Panel (b): LiTa₀.₂Nb₀.₈O₃, room-temperature ML-estimated refractive index 2.23.